Rough figures, taken from calculations and perturbed at random

crystal & space group & case & method & remark & result \\
\hline
4H-SiC & P63mc & B on C's site next to Ge on Si's site & approximate HSE06 hybrid DFT & - & pair binding energy (positive means attraction) for neutral pair from neutral constituents 0.75 eV \\
monoclinic ZrO₂ & - & chlorine–gallium complex (Cl_O–Ga_Zr) & approximate HSE06 hybrid DFT & the host may rearrange around Cl_O–Ga_Zr(+4); the host may rearrange around Cl_O(+3); the host may rearrange around Ga_Zr(+1) & pair binding energy (positive means attraction) for (Cl_O-Ga_Zr)•••• from Cl_O••• + Ga_Zr• 2.55 eV \\
diamond-cubic Ge & Fd-3m & S on Ge's site next to a vacancy of Ge & approximate HSE06 hybrid DFT & - & pair binding energy (positive means attraction) for (S_Ge-V_Ge)• from S_Ge•• + V_Ge′ 1.47 eV \\
beta-Ga₂O₃ & - & beryllium–silicon complex (Be_Ga–Si_Ga) & approximate HSE06 hybrid DFT & - & pair binding energy (positive means attraction) for (Be_Ga-Si_Ga)• from Be_Ga× + Si_Ga• 0.25 eV \\
2H-WS₂ & No. 194 & tantalum–vacancy complex (Ta_W–V_S) & approximate HSE06 hybrid DFT & - & pair binding energy (positive means attraction) for neutral pair from neutral constituents 0.38 eV \\
c-BAs & - & silicon–hydrogen complex (Si_B–Hᵢ) & approximate HSE06 hybrid DFT & - & pair binding energy (positive means attraction) for (Si_B-Hᵢ)× from Si_B• + Hᵢ′ 0.76 eV \\
zircon-type ZrSiO₄ & - & fluorine–vacancy complex (F_O–V_O) & approximate HSE06 hybrid DFT & - & pair binding energy (positive means attraction) for Fermi level at the valence band maximum 0.5 eV \\
bixbyite In₂O₃ & No. 206 & magnesium–fluorine complex (Mg_In–Fᵢ) & approximate HSE06 hybrid DFT & Mg_In–F_i can rearrange into a lower defect; F_i can rearrange into a lower defect & pair binding energy (positive means attraction) for (Mg_In-Fᵢ)′′ from Mg_In′ + Fᵢ′ -0.62 eV \\
BN & F-43m & Be on B's site next to a vacancy of B & approximate HSE06 hybrid DFT & Be_B–v_B can rearrange into a lower defect & pair binding energy (positive means attraction) for (Be_B-V_B)′′ from Be_B′ + V_B′ -0.91 eV \\
cubic C & No. 227 & divacancy (V_C–V_C) & approximate HSE06 hybrid DFT & - & pair binding energy (positive means attraction) for neutral pair from neutral constituents 4.14 eV \\
monoclinic HfO₂ & - & zirconium–copper complex (Zr_Hf–Cuᵢ) & approximate HSE06 hybrid DFT & - & pair binding energy (positive means attraction) for (Zr_Hf-Cuᵢ)′ from Zr_Hf× + Cuᵢ′ 0.24 eV \\
c-Si & - & arsenic–chlorine complex (As_Si–Clᵢ) & approximate HSE06 hybrid DFT & - & pair binding energy (positive means attraction) for neutral pair from neutral constituents 1.02 eV \\
theta-Al₂O₃ & - & magnesium–nitrogen complex (Mg_Al–N_O) & approximate HSE06 hybrid DFT & - & pair binding energy (positive means attraction) for (Mg_Al-N_O)′′ from Mg_Al′ + N_O′ -1.45 eV \\
quartz (SiO₂) & No. 154 & arsenic–carbon complex (As_Si–C_Si) & approximate HSE06 hybrid DFT & - & pair binding energy (positive means attraction) for (As_Si-C_Si)• from As_Si• + C_Si× 0.8 eV \\
sphalerite ZnSe & - & lithium–vacancy complex (Li_Zn–V_Zn) & approximate HSE06 hybrid DFT & Li_Zn–v_Zn can rearrange into a lower defect & pair binding energy (positive means attraction) for neutral pair from neutral constituents 0.42 eV \\
zincblende SiGe & - & antimony–vacancy complex (Sb_Si–V_Si), ordered alloy structure & approximate HSE06 hybrid DFT & Sb_Si–v_Si(-2) can rearrange into a lower defect; Sb_Si–v_Si can rearrange into a lower defect & pair binding energy (positive means attraction) for (Sb_Si-V_Si)′′ from Sb_Si• + V_Si′′′ 0.95 eV \\
2H-WSe₂ & - & tungsten divacancy (V_W–V_W) & approximate HSE06 hybrid DFT & v_W–v_W(-3) may not be converged & pair binding energy (positive means attraction) for Fermi level at the conduction band minimum 0.91 eV \\
wurtzite GaN & P63mc & O on N's site next to Zn on Ga's site & approximate HSE06 hybrid DFT & - & pair binding energy (positive means attraction) for neutral pair from neutral constituents 4.19 eV \\
β-Si3N4 & P63/m & P on Si's site next to Ti on Si's site & approximate HSE06 hybrid DFT & some electrons of P_Si–Ti_Si(-4) may be the host's own; P_Si–Ti_Si(-4) may not be converged; some electrons of P_Si(-3) may be the host's own & pair binding energy (positive means attraction) for (P_Si-Ti_Si)′′′′ from P_Si′′′ + Ti_Si′ -0.77 eV \\
rutile GeO₂ & No. 136 & gallium–antimony complex (Ga_Ge–Sb_Ge) & approximate HSE06 hybrid DFT & - & pair binding energy (positive means attraction) for Fermi level at the valence band maximum 0.37 eV \\
α-SnO & - & gallium–gallium complex (Ga_Sn–Ga_Sn) & approximate HSE06 hybrid DFT & - & pair binding energy (positive means attraction) for (Ga_Sn-Ga_Sn)•• from Ga_Sn• + Ga_Sn• 0.95 eV \\
rhombohedral LaAlO3 & R-3c & vacancy of O next to a vacancy of O & approximate HSE06 hybrid DFT & - & pair binding energy (positive means attraction) for Fermi level in the middle of the gap -0.51 eV \\
hexagonal La₂O₃ & No. 164 & vacancy–hydrogen complex (V_O–Hᵢ) & approximate HSE06 hybrid DFT & - & pair binding energy (positive means attraction) for (V_O-Hᵢ)••• from V_O•• + Hᵢ• -0.53 eV \\
zincblende GaP & No. 216 & tellurium–zinc complex (Te_P–Zn_Ga) & approximate HSE06 hybrid DFT & - & pair binding energy (positive means attraction) for Fermi level at the valence band maximum 0.57 eV \\